Neural-network predictions for known or invented materials (not first-principles results):

Sr₃Al₂O₅Br₂ in I4/mmm; ML-DFT-r2SCAN; bulk modulus: 56 GPa
AlP₀.₈₁₂₅As₀.₁₈₇₅/Ga₀.₀₆₂₅Al₀.₉₃₇₅P heterojunction on AlP(110); ML-HSE06 + spin-orbit coupling (remark: this method failed a lab check); electron barrier from the first layer into the second: 0.04 eV
lutetium zinc selenide Lu₃ZnSe₂ in Immm, (150) surface plane; ML-DFT-r2SCAN; work function: 3.26 eV
NiAs/AlGaN₂(101̄0) interface; ML-DFT-r2SCAN; interface energy: 1.87 J/m²
intermetallic Zr₂VMo₃ in R3̄m; ML-DFT-r2SCAN; plasma frequency: 4.34 eV
copper antimonide CuSb in P6₃/mmc; ML-r2SCAN, quasi-harmonic to first order; mean linear thermal expansion at 300 K by r2SCAN: 16.9 10⁻⁶/K
TiSiO₄ in F4̄3m, P on the Si site; ML-r2SCAN with HSE06 band edges (remark: further charges may be stable); transition level above valence band (0/-1): 5.41 eV
GaP₀.₄₃₇₅As₀.₅₆₂₅/Ga₀.₇₅In₀.₂₅P heterojunction on GaP(001); ML-HSE06 + spin-orbit coupling (remark: this method failed a lab check); electron barrier from the first layer into the second: -0.07 eV
MgMo₂S₄O₂ in P1̄; ML-r2SCAN+rVV10; estimated band gap: 0.94 eV
Os on an amorphous HfSiO₄ substrate; ML-DFT-r2SCAN (remark: a learned potential made the glass); unrelaxed work of separation: 1.08 J/m²
ScPSe₃S in P1̄, Hf on the Sc site; ML-r2SCAN+rVV10 with HSE06 band edges (remark: further charges may be stable); transition level above valence band (+1/0): 1.65 eV
zirconium niobium carbide Zr₂Nb₂C₃ in R3̄m; ML-DFT-r2SCAN; plasma frequency: 3.77 eV
Ca₃Cd₉C₁₂Se₄ in C2/m; ML-DFT-r2SCAN; electronic permittivity: 7.21
Mg₀.₇₅Hg₀.₂₅Te/Mg₀.₄₃₇₅Hg₀.₅₆₂₅Te heterojunction on CdTe(001); ML-HSE06 + spin-orbit coupling (remark: this method failed a lab check); electron barrier from the first layer into the second: -0.54 eV
GaSb₀.₂₅As₀.₇₅/In₀.₁₂₅Al₀.₃₁₂₅Ga₀.₅₆₂₅As₀.₈₇₅Sb₀.₁₂₅ heterojunction on GaP(001); ML-HSE06 + spin-orbit coupling (remark: this method failed a lab check); electron barrier from the first layer into the second: -0.05 eV
magnesium germanide Mg₃Ge in Cmcm, (131) surface plane; an ML model of the study of adsorption in HSE06+D4 (starting from r2SCAN's structures); adsorption energy of S by HSE06+D4: -2.23 eV
magnesium cobalt nickel oxide Mg₆Co₃NiO₁₄ in P3̄1m; ML-r2SCAN+U; mean electron mass: 6.2 electron masses
rutile IrO₂(100) on a rhombohedral Bi₂Te₃(0001) substrate; ML-r2SCAN+rVV10 (remark: this method failed a lab check); work of separation: 0.70 J/m²
ordered Hf₀.₅Ti₀.₅SnO₄ in P1̄, temperature: 300; ML-DFT-r2SCAN; mean lattice thermal conductivity with one isotope of each element at 300 K by the Boltzmann equation in r2SCAN: 10.9 W/(m K)
AuCu3-type USn₃(221) slab; ML-RPBE; adsorption energy of H by RPBE: 0.38 eV
ScIn₂Ni₂AgSn₄ in I4̄; ML-DFT-r2SCAN; energy of formation: -0.20 eV per atom
tetragonal AgAuF₄(112)/tetragonal TeO₂(100) interface; ML-r2SCAN+rVV10 with HSE06 band edges; valence offset (film less substrate): -0.42 eV
HgFe2(AsO4)2(OH)2 in P21/c; ML-r2SCAN+U; shear modulus: 40.7 GPa
crystalline AlMo on an amorphous SiO₂ substrate; ML-DFT-r2SCAN (remark: a learned potential made the glass; this method failed a lab check); effective work function: 4.03 eV
strontium germanide Sr₂Ge in Pnma, (101) surface plane, from the bulk band edges; ML-DFT-r2SCAN; ionization potential: 2.77 eV
MgZnGe2As4 in I-4, (100) surface; ML-BEEF-vdW, on RPBE's structures; adsorption energy of OH by BEEF-vdW: -0.63 eV
Li₃BS₃ in Pnma, Ir on the S site; ML-DFT-HSE06 (remark: further charges may be stable); transition level above valence band (0/-1): 2.69 eV
yttrium niobium oxide YNbO₄ in C2/c, W on the Nb site; ML-DD-RSH-CAM (remark: further charges may be stable); transition level above valence band (+1/0): 4.33 eV
bcc Cr(100)/cubic Na₂Se(111) contact; ML-r2SCAN+rVV10 with HSE06 band edges (remark: this method failed a lab check); electron barrier: 0.08 eV
KCr3(SO3)2F6 in P63mc; ML-r2SCAN+rVV10; energy of formation: -2.39 eV per atom
strontium silver nitride Sr₂AgN in P4/mmm, (100) surface plane; ML-r2SCAN+rVV10; work function: 2.80 eV
NbPt3 in Pm-3m; ML-DFT-PBEsol; resistivity at 300 K: 33.5 μΩ cm